Compound, Symmetry, Functional, Estimated electronic band gap [eV]
AsCo₂PTi₂, No. 12, ML-DFT (r2SCAN), 0.00